tetragonal Ca4GeO14Si4Zn [P-4] by ML-r²SCAN+U and HSE06 => maximum e$_{31}$,f 0.65 C/m2